Estimated by a model fitted to DFT

Within ML-r2SCAN+rVV10, the TiO2-terminated BaTiO3(001)/Sc(0001) interface (remark: this method failed a lab check: a work of adhesion's change between two substrates) is found to have an ideal work of separation (W_sep) of 3.17 J/m^2.
the RbDyS2(10-14) [R-3m]/SnSe(100) [Pnma] interface was studied in ML-r2SCAN+rVV10, where its separation work equals 0.6 J/m^2.
Within ML-r2SCAN+rVV10, the Bi3Se4(0001) [R-3m]/ZnAs(010) [Pbca] interface (remark: this method failed a lab check: work of separation) is found to have a separation work of 0.42 J/m^2.
Within ML-r2SCAN+rVV10, the Au2O3(110) [Fdd2]/TlBiS2(01-12) [R-3m] interface is found to have a separation work of 2.21 J/m^2.
Within ML-r2SCAN+rVV10, the TiTe2(0001) [P-3m1]/MnIr(112) [P4/mmm] interface is found to have a separation work of 1.52 J/m^2.
Within ML-r2SCAN+rVV10, the Pb-terminated PbTiO3(100)/CuAu(101) interface (remark: this method failed a lab check: a work of adhesion's change between two substrates) is found to have an ideal work of separation (W_sep) of 0.73 J/m^2.
Within ML-r2SCAN+rVV10, the ZrGe2(010) [Cmcm]/Ni3Sn4(001) [C2/m] interface is found to have a separation work of 2.26 J/m^2.
the Au(110) [Fm-3m]/Na2HgO2(110) [I4/mmm] interface was studied in ML-r2SCAN+rVV10 (remark: this method failed a lab check: work of separation), where its separation work equals 0.9 J/m^2.
the Co2Si(100) [Pnma]/CoSi2(110) [Fm-3m] interface was studied in ML-r2SCAN+rVV10, where its separation work equals 4.39 J/m^2.
the PbWO4(001)/Re(0001) interface was studied in ML-r2SCAN+rVV10 (remark: this method failed a lab check: a work of adhesion's change between two substrates), where its ideal work of separation (W_sep) equals 1.03 J/m^2.
P63/mcm Zr5Ge3(10-10) on Pnma LaGaO3(001) was studied in ML-r2SCAN+rVV10 (remark: this method failed a lab check: work of separation), where its separation work equals 3.05 J/m^2.
Within ML-r2SCAN+rVV10, the Ti3AlC(111) [Pm-3m]/K2O(111) [Fm-3m] interface (remark: this method failed a lab check: work of separation) is found to have a separation work of 0.68 J/m^2.
Within ML-r2SCAN+rVV10, the Pt2Ge3(201) [Pnma]/Cu(110) [Fm-3m] interface is found to have a separation work of 2.77 J/m^2.
Within ML-r2SCAN+rVV10, the ScS(100) [Fm-3m]/Nb3Pt(111) [Pm-3n] interface is found to have a separation work of 2.32 J/m^2.
Within ML-r2SCAN+rVV10, the Tl2PtCl6(110) [Fm-3m]/Pb2ZrTiO6(100) [I4mm] [perovskite (110)] interface is found to have a separation work of 0.38 J/m^2.
Within ML-r2SCAN+rVV10, the CuAl2(110) [I4/mcm]/Ni3Ge(100) [Pm-3m] interface is found to have a separation work of 4.97 J/m^2.
Within ML-r2SCAN+rVV10, I4/mmm TiGa3(001) on Pm-3m SrTiO3(110) (remark: this method failed a lab check: work of separation) is found to have a separation work of 1.63 J/m^2.
Within ML-r2SCAN+rVV10, the Ti2GaN(0001) [P63/mmc]/Li(100) [Im-3m] interface is found to have a separation work of 2.01 J/m^2.
Within ML-r2SCAN+rVV10, the Cu(110) [Fm-3m]/ErNiSb(110) [F-43m] interface (remark: this method failed a lab check: work of separation) is found to have a separation work of 2.66 J/m^2.
the Mo2N(001) [I41/amd]/Ti8C5(01-12) [R-3m] interface was studied in ML-r2SCAN+rVV10, where its separation work equals 5.05 J/m^2.
the Cu(100) [Fm-3m]/NbIr(100) [P4/mmm] interface was studied in ML-r2SCAN+rVV10, where its separation work equals 3.79 J/m^2.
Within ML-r2SCAN+rVV10, the Mg(0001) [P63/mmc]/NdPt2(100) [Fd-3m] interface is found to have a separation work of 2.44 J/m^2.
Within ML-r2SCAN+rVV10, Pmn21 Cu2CdGeS4(110) on P63mc GaN(10-10) is found to have a separation work of 0.71 J/m^2.
Within ML-r2SCAN+rVV10, the HfN(001)/Pt(111) interface (remark: this method has passed no lab check, and failed one on pairs that react) is found to have an ideal work of separation (W_sep) of 4.55 J/m^2.
the RbDyS2(11-20) [R-3m]/AlNbO4(001) [C2/m] interface was studied in ML-r2SCAN+rVV10, where its separation work equals 0.6 J/m^2.
I-4 Ni3P(101) on Im-3m V(110) was studied in ML-r2SCAN+rVV10, where its separation work equals 4.74 J/m^2.
the Tl2PtCl6(100) [Fm-3m]/Y2Ge2O7(001) [P43212] interface was studied in ML-r2SCAN+rVV10, where its separation work equals 0.45 J/m^2.
the LaMg(110) [Pm-3m]/CoSi(100) [P213] interface was studied in ML-r2SCAN+rVV10, where its separation work equals 2.81 J/m^2.
Within ML-r2SCAN+rVV10, the ZrB2(0001) [P6/mmm]/Fe(110) [Im-3m] interface is found to have a separation work of 5.13 J/m^2.
Within ML-r2SCAN+rVV10, the Ti(10-11) [P63/mmc]/YScO3(110) [Pnma] interface (remark: this method failed a lab check: work of separation) is found to have a separation work of 2.41 J/m^2.
Within ML-r2SCAN+rVV10, the Ni(100) [Fm-3m]/Ge(100) [Fd-3m] interface (remark: this method failed a lab check: work of separation) is found to have a separation work of 3.04 J/m^2.
the TaB2(0001) [P6/mmm]/FeAs2(001) [Pnnm] interface was studied in ML-r2SCAN+rVV10 (remark: this method failed a lab check: work of separation), where its separation work equals 4.33 J/m^2.